Estimates, from a fitted model

ML-estimated energy of formation [eV/atom]
I-42m Ag2WS4 = -0.35
BaPd = -0.58
Ta2N7 = -0.22
La2CrN3 = -1.39
DyNiBO4 = -2.76
ErCl2 = -2.27
P6_3/mcm Eu5Al3 = -0.34
BaCdC2O6 = -2.04
Cs2I6Se = -0.77
NiSb3 = -0.17
Na2Ti3Zn3In6S19 = -1.04
Bi2S2Se = -0.32
K6Sn3PbF22 = -2.81
Ca11N10Zr2 = -1.24
C2/c AgCSeN = 0.32
Bi2FeO4(SO3)2 = -1.53
Sr9Ca3Cr2CoS16 = -2.02
MgTi6O13 = -3.27
Mg2YNbO6 = -3.27
La5S4 = -2.13
Zn2MnSn = -0.07
Zn0.0485Pt0.9215S2 = -0.38
Mg3TeO6 = -2.47
P63/mmc NbAl1.27Cu0.73 = -0.42